# Approximate values from a learned model for possibly hypothetical materials (not first-principles results)

ML-r²SCAN run on BaPdPtGa2 [Pnma] finished: optical absorption per unit volume of a small spherical particle in water between 700 and 1350 nm = 5.37 μm²/μm³
ML-r²SCAN run on Cu2InZn [Amm2] finished: optical absorption per unit volume of a small spherical particle in water between 700 and 1350 nm = 3.51 μm²/μm³
ML-r²SCAN run on Nb4AlGeC2 [P-6m2] finished: optical absorption per unit volume of a small spherical particle in water between 700 and 1350 nm = 5.25 μm²/μm³
ML-r²SCAN run on SmErThNiAu [R3m] finished: optical absorption per unit volume of a small spherical particle in water between 700 and 1350 nm = 4.93 μm²/μm³
ML-r²SCAN run on La2Y5Zn5Ni5Sn2 [P1] finished: optical absorption per unit volume of a small spherical particle in water between 700 and 1350 nm = 5.53 μm²/μm³
ML-r²SCAN run on Y2Zn3Sn3 [Pmmm] finished: optical absorption per unit volume of a small spherical particle in water between 700 and 1350 nm = 3.71 μm²/μm³
ML-r²SCAN run on Sr2ZnPtO6 [Fm-3m] finished: optical absorption per unit volume of a small spherical particle in water between 700 and 1350 nm = 16.6 μm²/μm³
ML-r²SCAN run on Sr2La11Mg12Sn4 [P-6] finished: optical absorption per unit volume of a small spherical particle in water between 700 and 1350 nm = 4.93 μm²/μm³
ML-r²SCAN run on Ta2Ni6Rh [C2/m] finished: optical absorption per unit volume of a small spherical particle in water between 700 and 1350 nm = 3.82 μm²/μm³
ML-r²SCAN run on Rh2PtSb [P21/c] finished: optical absorption per unit volume of a small spherical particle in water between 700 and 1350 nm = 3.67 μm²/μm³
ML-r²SCAN run on Ni5Zn2 [C2/m] finished: optical absorption per unit volume of a small spherical particle in water between 700 and 1350 nm = 3.82 μm²/μm³
ML-r²SCAN run on CePt2B2 [P-4m2] finished: optical absorption per unit volume of a small spherical particle in water between 700 and 1350 nm = 5.79 μm²/μm³
ML-r²SCAN run on Rh5CuIn4 [P4/mmm] finished: optical absorption per unit volume of a small spherical particle in water between 700 and 1350 nm = 5.53 μm²/μm³
ML-r²SCAN run on TiCu2Zn [P-6m2] finished: optical absorption per unit volume of a small spherical particle in water between 700 and 1350 nm = 6.01 μm²/μm³
ML-r²SCAN+rVV10 run on YAsSe [I4/mmm] finished: optical absorption per unit volume of a small spherical particle in water between 700 and 1350 nm = 4.25 μm²/μm³
ML-r²SCAN run on Sr9Er9Al7Ni2Rh2 [P21/m] finished: optical absorption per unit volume of a small spherical particle in water between 700 and 1350 nm = 6.30 μm²/μm³
ML-r²SCAN+rVV10 run on SnSeTe4 [C2/m] finished: optical absorption per unit volume of a small spherical particle in water between 700 and 1350 nm = 3.29 μm²/μm³
ML-r²SCAN run on Cr2MnRu [P4mm] finished: optical absorption per unit volume of a small spherical particle in water between 700 and 1350 nm = 3.31 μm²/μm³
ML-r²SCAN run on Ba2PdFe3 [Fmmm] finished: optical absorption per unit volume of a small spherical particle in water between 700 and 1350 nm = 6.24 μm²/μm³
ML-r²SCAN run on NiTa5Mo6 [R-3] finished: optical absorption per unit volume of a small spherical particle in water between 700 and 1350 nm = 3.31 μm²/μm³
ML-r²SCAN run on SnMg4Si2 [Cmmm] finished: optical absorption per unit volume of a small spherical particle in water between 700 and 1350 nm = 4.99 μm²/μm³
ML-r²SCAN run on Zr2Ir12Te7 [P-6] finished: optical absorption per unit volume of a small spherical particle in water between 700 and 1350 nm = 4.23 μm²/μm³
ML-r²SCAN run on ScMnPt6 [P4/mmm] finished: optical absorption per unit volume of a small spherical particle in water between 700 and 1350 nm = 4.95 μm²/μm³
ML-r²SCAN run on BaLa2Zn2In2 [R-3m] finished: optical absorption per unit volume of a small spherical particle in water between 700 and 1350 nm = 3.80 μm²/μm³